Machine-learning estimates, not calculations

At the ML-estimated r2SCAN+rVV10 level, anti-ThCr2Si2-type Gd₂BiO₂(101) on tetragonal YB₄(100) shows a work of separation of 2.39 J/m². At the ML-estimated r2SCAN+rVV10 level, Fm-3m LaBi(100) on Pm-3m PaIr3(100) shows a work of separation of 2.66 J/m². According to ML-estimated r2SCAN+rVV10, AgMg(110) on a MoSi₂(110) substrate (remark: this method has passed no lab check, and failed one on pairs that react) has a work of separation of 2.2 J/m². At the ML-estimated r2SCAN+rVV10 level, hexagonal Tm(101̄0) on tetragonal HfSiS(001) shows a work of separation of 1.97 J/m². At the ML-estimated r2SCAN+rVV10 level, L21 Co₂MnSn(100) on tetragonal AgIn₅Se₈(001) (remark: this method failed a lab check: work of separation) shows a work of separation of 1.93 J/m². According to ML-estimated r2SCAN+rVV10, P42/ncm AuBr(001) on Pbcn Rh2S3(010) has a work of separation of 0.25 J/m². At the ML-estimated r2SCAN+rVV10 level, CsCl-type NdCd(110) on monoclinic ZrSe₃(001) (remark: this method failed a lab check: work of separation) shows a work of separation of 1.78 J/m². At the ML-estimated r2SCAN+rVV10 level, Y(0001) on a NiSi(011) substrate (remark: this method has passed no lab check, and failed one on pairs that react) shows a work of separation of 3.46 J/m².